Task: estimate the ML-r2SCAN+rVV10 result for the ScS3 homobilayer (remark: this method failed a lab check).
Answer: work of separation 0.339 J/m²

Q: What does ML-r2SCAN+rVV10 give for the CdS2Br homobilayer (remark: this method failed a lab check)?
A: The work of separation is 0.265 J/m².

Q: What does ML-r2SCAN+rVV10 give for the PbP2Se4 homobilayer (remark: this method failed a lab check)?
A: The work of separation is 0.268 J/m².

Task: estimate the ML-r2SCAN+rVV10 result for the SnTeCl homobilayer (remark: this method failed a lab check).
Answer: work of separation 0.266 J/m²

Q: What does ML-r2SCAN+rVV10 give for the Nb2NiTe6 homobilayer (remark: this method failed a lab check)?
A: The work of separation is 0.356 J/m².

Q: What does ML-r2SCAN+rVV10 give for bilayer TiVS4 (remark: this method failed a lab check)?
A: The work of separation is 0.345 J/m².

Task: estimate the ML-r2SCAN+rVV10 result for the Ba(OH)2(H2O) homobilayer (remark: this method failed a lab check).
Answer: work of separation 0.578 J/m²

Q: What does ML-r2SCAN+rVV10 give for the TiGeTe homobilayer (remark: this method failed a lab check)?
A: The work of separation is 0.462 J/m².